Rough figures, taken from calculations and perturbed at random

Task: estimate the approximate HSE06 result for a complex of substitutional N on the C site and a vacant C site at nearest-neighbour separation in beta-SiC.
Answer: energy of the 0/-1 transition below the conduction band bottom -0.32 eV

Q: What does approximate HSE06 give for the nearest-neighbour configuration of substitutional Ta on the Hf site and the Sr-on-Hf substitution in o-HfO2 in Pca21 (remark: some electrons of Sr_Hf–Ta_Hf(-5) may be the host's own; Sr_Hf–Ta_Hf(-5) may not be converged; some electrons of Sr_Hf–Ta_Hf(-6) may be the host's own; Sr_Hf–Ta_Hf(-6) may not be converged)?
A: The transition level below conduction band (-5/-6) is -0.17 eV.